# Properties predicted by machine learning for known or invented materials (not calculations)

1. amorphous Al0.8Hf0.2O1.6 on monolayer MoS2: ML-r²SCAN with hybrid band edges (remark: a learned potential made the glass; this method failed a lab check) electron injection barrier 2.34 eV
2. a-In₀.₅₂Zn₀.₃₁Ga₀.₁₇O₁.₃₄₅: ML-r²SCAN+rVV10 (remark: a learned potential made the glass) formation energy -1.75 eV/atom
3. I-42d CuBS2(110) on P21/c As2S3(010): ML-r²SCAN+rVV10 with HSE06 band edges hole barrier from CuBS₂ into As₂S₃ 0.47 eV
4. Y₁₅TiS₂₁O [P4/nmm], (001) surface: ML-r²SCAN+D4 work function 3.93 eV